Surrogate-model predictions

ML-estimated HSE06 gives a Ga_C substitution paired with the carbon vacancy in C (space group Fd-3m) (remark: shallow levels aren't counted) a transition level above valence band (+1/0) of 0.52 eV.
ML-HSE06 gives Si on Ga's site next to Zn on In's site in In0.5Ga0.5As, with In and Ga in alternate (001) planes (the real alloy is mostly random) a charge-conserving binding energy for Si_Ga(+1) + Zn_In(-1) → Si_Ga–Zn_In(0) of 0.29 eV.
ML-predicted HSE06 predicts that a nearest-neighbor pair of an extra, interstitial O atom and F replacing an O atom in sapphire (Al2O3) has an energy gain upon F_O(+1) + O_i(0) → F_O–O_i(+1) of 0.27 eV.
estimated r2SCAN gives Re on Ti moving with a neighbouring V_Ti in the -1 charge state in TiO2 (rutile) a migration barrier of 2.47 eV.
ML-predicted HSE06 predicts that Hf on Si's site next to S on O's site in α-quartz SiO2 has a binding energy (positive if they attract) (Fermi level at the valence band's top) of 2.55 eV.
ML-r2SCAN predicts that W_Sn with a neighbouring V_Sn in the -4 charge state in SnO2 (rutile) has an energy barrier for diffusion (excluding formation) of 3.57 eV.
ML-predicted HSE06 gives La substituting for Hf immediately neighbouring the Na-on-Hf substitution in Hf0.5Zr0.5O2 in hafnia's polar orthorhombic form, with Hf and Zr in alternate (001) planes a fixed-charge binding energy for La_Hf(0) + Na_Hf(0) → La_Hf–Na_Hf(0) of 0.8 eV.
ML-estimated HSE06 predicts that a missing oxygen atom beside iodine on the oxygen site in Si2N2O (space group Cmc21) (remark: shallow levels aren't counted) has a -1/-2 level, VBM-referenced of 6.1 eV.
ML-HSE06 gives a complex of substitutional fluorine on the oxygen sublattice and a hafnium atom occupying a scandium site in bixbyite Sc2O3 (remark: shallow levels aren't counted) a position of the 0/-1 level above the VBM of 5.44 eV.
ML-estimated HSE06 predicts that a complex of an extra Be atom between lattice sites and Te at a site normally held by O at nearest-neighbour separation in monoclinic ZrO2 (space group P21/c) has a fixed-charge binding energy (q = +6) of -0.83 eV.
ML-HSE06 gives O at an interstitial site directly beside the Pt-on-C substitution in 4H-SiC (remark: shallow levels aren't counted) a transition level above valence band (+1/0) of 1.44 eV.
surrogate HSE06 predicts that the 1NN complex of Fe on the Sr sublattice with an interstitial F atom in tetragonal SrTiO3 has a defect-pair binding energy for Fe_Sr(+1) + F_i(0) → Fe_Sr–F_i(+1) of 0.35 eV.
ML-estimated HSE06 gives Cd on the W sublattice next to I substituting for Se in 2H-WSe2 an equilibrium binding energy at mid-gap of 1.06 eV.
estimated r2SCAN predicts that Cl substituting P and migrating via a P vacancy carrying total charge +1 in InP (zinc-blende) has a rate-limiting migration barrier of 2.19 eV.
ML-predicted HSE06 predicts that C on Si's site next to Pd on Si's site in silicon has a fixed-charge binding energy for C_Si(0) + Pd_Si(0) → C_Si–Pd_Si(0) of 0.62 eV.
estimated HSE06 gives a single Mg atom replacing Ge with Zn occupying one Ge site as its nearest neighbour in α-quartz GeO2 (space group P3121) (remark: shallow levels aren't counted) a -1/-2 level relative to the VBM of 2.91 eV.
ML-estimated HSE06 predicts that the Li_i defect adjacent to the Li_i defect in wurtzite GaN has a complex binding energy, Li_i(+1) + Li_i(+1) → Li_i–Li_i(+2) of -0.29 eV.
surrogate HSE06 predicts that the Re_Hf-V_Hf pair with charge -3 in HfO2 (space group Pca21) (polar orthorhombic) has a migration barrier of 3.24 eV.
ML-HSE06 gives a nearest-neighbor pair of substitutional O on the As sublattice and O replacing an As atom in zinc-blende GaAs a binding energy for all-neutral constituents of 1.29 eV.
ML-predicted HSE06 hybrid DFT predicts that Fe on Zr's site next to interstitial vanadium (V, which isn't a vacancy) in ZrSiO4 (space group I41/amd) has an E_bind (neutral pair from neutral constituents, > 0 is attractive) of 5.86 eV.
estimated HSE06 gives N at an interstitial site immediately neighbouring substitutional P on the Mg site in MgO (space group Fm-3m) (remark: shallow levels aren't counted) a CBM-referenced depth of ε(+5/+4) of 6.53 eV.
ML-predicted HSE06 predicts that interstitial Cu with an extra Fe atom between lattice sites as its nearest neighbour in cubic BN (remark: shallow levels aren't counted) has a E(+1/0) − E_VBM of 4.25 eV.
surrogate HSE06 gives the S_N-Sn_Si complex in beta-Si3N4 (space group P63/m) a neutral-state association energy of 0.87 eV.
ML-r2SCAN gives Sn_Zn–V_Zn pair [-2] in wurtzite ZnO a migration barrier of 1.3 eV.